Predictions of a model fitted to DFT for known or invented materials (not simulated directly):

ML-DFT-r2SCAN run on hexagonal LaTaPd₂Si₂ in P-6m2, no. 187 finished: predicted band-gap energy = 0.0 eV
ML-r2SCAN+rVV10 run on (110) monoclinic C₁₄H₁₄S₂ surface in P2₁/c, no. 14 finished: surface energy σ = 0.1 J m⁻²
ML-DFT-r2SCAN run on TiTa/HfO₂ interface (remark: a learned potential made the glass; this method failed a lab check) finished: effective workfunction Φ_eff = 3.6 eV
ML-r2SCAN and r2SCAN+rVV10 run on rhombohedral Li₃Ho₃Ga₂PdSe₁₀ in R-3, no. 148 finished: high-frequency dielectric constant ε∞ = 7.5
ML-DFT-r2SCAN run on BaCa2N2 in P-3m1, at 300 K finished: lattice thermal conductivity without isotope scattering = 3.2 W m⁻¹ K⁻¹
an ML model of a dielectric-dependent hybrid + spin-orbit coupling run on interface of CaₓPb₁₋ₓSnO₃ (x = 0.5) with SrHfₓSn₁₋ₓO₃ (x = 0.25) grown on PbSnO₃(001) (remark: this method failed a lab check) finished: valence band offset (Ca₀.₅Pb₀.₅SnO₃ relative to SrHf₀.₂₅Sn₀.₇₅O₃) = 1.3 eV
ML-DFT-HSE06 run on MgTiO3 in R-3, Cr on Ti's site (remark: further charges may be stable) finished: transition level ε(0/−1) measured from the VBM = 2.4 eV
ML-r2SCAN and r2SCAN+rVV10 run on monoclinic BaSn₃S₄ in Pm, no. 6 finished: high-frequency dielectric constant ε∞ = 10
ML-DFT-r2SCAN run on stack with a mixed oxide of gallium (75%) and boron (25%) between amorphous SiO₂ and amorphous HfO₂ (remark: a learned potential made the glass; this method failed a lab check; the HfO2 is largely crystalline) finished: Vth shift = 0.10 V
ML-DFT-r2SCAN run on ZnBeTe2 in P3m1, (01-11) surface finished: VBM depth below vacuum = 5.4 eV
ML-DFT-r2SCAN run on monoclinic Tb₇Co₆Sn₇ in P2₁/m, no. 11 (remark: 4f levels left out) finished: predicted band-gap energy = 0.0 eV
ML-r2SCAN+rVV10 with HSE06 band edges run on α-W(100)/rhombohedral RbLuSe₂(0001) contact (remark: this method failed a lab check) finished: n-type SBH = 2.6 eV
ML-r2SCAN+rVV10 run on Ca9WSe7S4 in Immm finished: me* = 2.3 m_e
ML-DFT-r2SCAN run on orthorhombic Zn₂HfO₄ in Pnnm, no. 58, at 300 K finished: lattice thermal conductivity without isotope scattering = 4 W m⁻¹ K⁻¹
an ML model of a dielectric-dependent hybrid + spin-orbit coupling run on interface of β-Al₀.₂₅In₀.₂₅Ga₁.₅O₃ with β-(AlₓGa₁₋ₓ)₂O₃ (x = 0.375) grown on β-Al₁.₅In₀.₅O₃(−201) (remark: this method failed a lab check) finished: valence band offset (β-Al₀.₂₅In₀.₂₅Ga₁.₅O₃ relative to β-Al₀.₇₅Ga₁.₂₅O₃) = 0.2 eV
ML-r2SCAN, quasi-harmonic to first order run on praseodymium gallium garnet (Pr₃Ga₅O₁₂) finished: mean linear thermal expansion coefficient at 300 K from r2SCAN = 7 10⁻⁶/K